formula & symmetry & method & bulk elastic modulus [GPa] \\
\hline
orthorhombic Sr₁₀Gd₃Ti₁₀MnO₃₃ & #63 & ML-r²SCAN & 166 \\
orthorhombic Gd₃Si₂O₈F & #46 & ML-r²SCAN & 136 \\
orthorhombic AgLa₅Al₃ & #62 & ML-r²SCAN & 44.1 \\
tetragonal Sc₂Hg₄Ga & #123 & ML-r²SCAN & 74 \\